Estimates, from a fitted model

Columns: ML-estimated θ_D [K]; ML-estimated polycrystalline bulk modulus [gigapascals]
intermetallic HfGaRu = 319 176
CuAl3Sb2Se2 = 285 61
intermetallic Ag13Sr = 215 88
intermetallic Pr3Ti = 165 35.1
Rb8Bi3Cl3O14 = 179 24.3
intermetallic HfLaSc = 199 51
TiMnSi = 565 157
intermetallic CuPd3 = 289 177
Sr0.2Ca0.8PPd3 = 239 116
intermetallic Fe0.38Ni0.62 = 440 175
intermetallic Ta2In3 = 262 120
Tl2BS3 = 153 27.7
intermetallic Ta0.97Hf0.03 = 258 197
vanadium iron ruthenium antimonide (VFe0.18Ru0.72Sb) = 298 131
intermetallic Ga2Rh0.99Al0.01 = 358 145
intermetallic Hf5AlSn2 = 255 120
YBaNiN4 = 340 84
gallium telluride (Ga3Te4) = 190 29.7
sodium copper ruthenium sulfide (NaCu3Ru4S12) = 342 113
GeZn2InS4 = 276 44.5
Sr3ZrGePb3O13 = 357 117
intermetallic MnAg2Au = 213 104
Sr2Mn3As2S2 = 258 47.4
praseodymium iridium silicide (PrIrSi3) = 380 131